The numbers that follow are not calculations or measurements: all are machine-learned estimates of what the specified method would give. Some random noise has been added.

Result for a single B2SeV defect in diamond-cubic germanium (Fd-3m), estimated HSE06 level, overall cluster binding energy (all species neutral, positive when more stable than the fully separated parts): about 2.5 eV.
For the Nb_Ge-W_Ge complex in germanium (Ge), the association energy for neutral defects (energy released on pairing) expected from estimated HSE06 is about 1.9 eV.
In the case of one titanium atom in an interstitial position added to a vacancy whose nearest neighbours include two As in diamond cubic Si (Fd-3m), the incremental binding energy (separate cluster and interstitial minus the combined complex, all neutral) from estimated HSE06 is 2.63 eV.
For the Al_Ge–La_Ge center in zinc-blende Si0.5Ge0.5 (F-43m, an ordered alloy), the association energy (isolated defects minus complex) for neutral pair from neutral constituents expected from estimated HSE06 is 0.8 eV.
With the estimated HSE06 functional, the trapping energy (energy released when the neutral cluster binds one more neutral interstitial) for an interstitial sulfur atom held at a vacancy whose nearest neighbours include three C in diamond-cubic Ge (Fd-3m) works out to 3.7 eV.
We consider Al on Si's site next to Ba on Si's site in zinc-blende SiGe (F-43m, an ordered alloy), for which the estimated HSE06 pair binding energy (energy released on pairing) for neutral defects is about 0.49 eV.
Estimated HSE06 binding energy (positive if they attract) (between neutral defects) for the Re$_\text{Ge}$-S$_\text{i}$ complex in germanium: 1.6 eV.
In the case of N on Si's site next to Re on Si's site in diamond cubic Si (Fd-3m), the binding energy for neutral defects (isolated defects minus complex) from estimated HSE06 is about 2.08 eV.
For the binding energy of the complex (neutral pair from neutral constituents, positive if bound) for Ca on Si's site next to interstitial vanadium in zinc-blende SiGe (F-43m, an ordered alloy), the estimated HSE06 value is 2.0 eV.
The estimated HSE06 prediction for the binding energy for neutral defects (positive if bound) of a Nb_i-Au_i pair in diamond cubic Si (Fd-3m) is 1.17 eV.
We report the estimated HSE06 association energy for neutral pair from neutral constituents (positive = bound) for interstitial Ni next to interstitial O in diamond cubic Si (Fd-3m) as 0.37 eV.
When the vacancy-dopant cluster Sn3V in diamond-cubic germanium (Fd-3m) is treated with estimated HSE06, the total binding energy (energy released on assembling the neutral cluster from isolated neutral defects) is 1.8 eV.
For the complex formed when an extra hydrogen atom between lattice sites joins a vacancy decorated with two S on adjacent substitutional sites in diamond-cubic Ge (Fd-3m) (remark: all defects neutral), estimated HSE06 gives the interstitial-to-cluster binding energy as 2.1 eV.
The value we adopt for the estimated HSE06 binding energy E_b (neutral defects, > 0 is attractive) of the Fᵢ–F_Si complex in elemental silicon-I is 2.7 eV.
For the chlorine interstitial attached to a monovacancy with three P substituted in its first shell in diamond-cubic Ge (Fd-3m, #227), we find the estimated HSE06 attachment energy (one extra neutral interstitial joining a neutral cluster, positive if bound) to be about 2.91 eV.
Our estimated HSE06 estimate of the total neutral-cluster binding energy for the Bi2Al2V complex in α-Ge is 3.82 eV.
